Approximate values from a learned model for real and hypothetical materials.

an ML model of a learned potential run on amorphous CaAlGaOxNy (Ca:Al:Ga = 37:34:29, O:N = 93:7) finished: density ρ = 3.49 g cm⁻³
an ML model of a learned potential run on amorphous Al70S30 oxynitride with 34% N finished: density ρ = 3.12 g cm⁻³
an ML model of a learned potential run on amorphous SiScAlOxNy (Si:Sc:Al = 70:16:14, O:N = 63:37) finished: density ρ = 2.84 g cm⁻³
an ML model of a learned potential run on amorphous Mg0.58Si0.36Y0.06O1.39 finished: density ρ = 2.96 g cm⁻³
an ML model of a learned potential run on amorphous Ga0.49La0.42Al0.09O1.5 finished: density ρ = 5.08 g cm⁻³
an ML model of a learned potential run on amorphous La0.41Sc0.31Si0.28O1.64 finished: density ρ = 4.69 g cm⁻³
an ML model of a learned potential run on amorphous Ga0.09Ge0.37As0.1Te0.44 finished: density ρ = 5.25 g cm⁻³
an ML model of a learned potential run on amorphous SiAlOxNy (Si:Al = 57:43, O:N = 94:6) finished: density ρ = 2.49 g cm⁻³
an ML model of a learned potential run on amorphous Ga0.05Si0.07Sb0.16S0.72 finished: density ρ = 2.94 g cm⁻³
an ML model of a learned potential run on amorphous Ge0.04As0.56Se0.29S0.11 finished: density ρ = 4.10 g cm⁻³
an ML model of a learned potential run on amorphous La60Si24Ta16 oxynitride with 20% N finished: density ρ = 5.93 g cm⁻³
an ML model of a learned potential run on amorphous Al0.2Ga0.05Se0.75 finished: density ρ = 3.94 g cm⁻³
an ML model of a learned potential run on amorphous Si49Ta41La10 oxide finished: density ρ = 4.68 g cm⁻³
an ML model of a learned potential run on amorphous Al0.52Si0.35Y0.13O1.675 finished: density ρ = 2.97 g cm⁻³
an ML model of a learned potential run on amorphous Ge81Mg11Sc8 oxynitride with 10% N finished: density ρ = 3.60 g cm⁻³
an ML model of a learned potential run on amorphous Al0.6Sc0.4O1.5 finished: density ρ = 3.34 g cm⁻³
an ML model of a learned potential run on amorphous Ti0.58Sc0.22Si0.2O1.89 finished: density ρ = 3.76 g cm⁻³
an ML model of a learned potential run on amorphous Y39Si39Al22 oxide finished: density ρ = 3.64 g cm⁻³
an ML model of a learned potential run on amorphous Sb10Si8As52Se30 finished: density ρ = 4.40 g cm⁻³
an ML model of a learned potential run on amorphous Ga0.63Mg0.37O1.315 finished: density ρ = 3.84 g cm⁻³
an ML model of a learned potential run on amorphous As0.14Te0.35Se0.51 finished: density ρ = 4.84 g cm⁻³
an ML model of a learned potential run on amorphous Se0.82S0.18 finished: density ρ = 3.71 g cm⁻³
an ML model of a learned potential run on amorphous Ga0.24Se0.7S0.06 finished: density ρ = 4.29 g cm⁻³
an ML model of a learned potential run on amorphous AlMgOxNy (Al:Mg = 56:44, O:N = 73:27) finished: density ρ = 2.89 g cm⁻³